Crystal	Symmetry	Functional	Remark	Result
P63/mmc MnSb (10-10) on R-3m RbErS2 (0001)	-	ML-r2SCAN+rVV10 with HSE06 band edges	this method failed a lab check; 4f levels left out	φ_Bn 2.95 eV
SiO2 with a PbW metal gate	-	ML-r²SCAN	a learned potential made the glass	unrelaxed work of separation 0.11 J/m^2
RhNi4Al5	P4/mmm	ML-r²SCAN	-	bare plasma frequency ω_pl 5.88 eV
MgZnFe4Co4As12P12	P2/m, No. 10	ML-r²SCAN	-	estimated band-gap energy 0.00 eV